According to ML-r²SCAN, BaCa2Si3Se9 (space group P-1) has an electronic permittivity of 5.39.

According to ML-r2SCAN and r2SCAN+rVV10, K2ZrTe2Cl4F14 (space group P21/c) has an electronic permittivity of 2.30.

According to ML-PBE0, STO (space group Pnma) has an electronic permittivity of 5.03.

According to ML-r²SCAN, CuPS₄ (space group C2/c) has an electronic permittivity by r2SCAN of 6.30.